# Surrogate-model predictions for real and hypothetical materials (not first-principles results)

Formula; Symmetry; Method; Remark; Result
In(101)/Re-terminated ReB2(0001); -; ML-r2SCAN+rVV10; this method failed a lab check; W_sep 2.84 J/m2
HfGe2/ZnO(0001) interface; -; ML-r2SCAN with HSE06 band edges; this method failed a lab check; n-type Schottky barrier height -0.90 eV
a-BiHfZrON (14.9 at.% Bi, 11.3 at.% Hf, 10.2 at.% Zr, 59.7 at.% O and 3.8 at.% N); -; ML-r2SCAN+rVV10; a learned potential made the glass; mass density (ρ) 8.02 g/cm³
SrCuSn2; Pbam; ML-r²SCAN; without LO-TO splitting; highest Γ-point phonon frequency 193 cm-1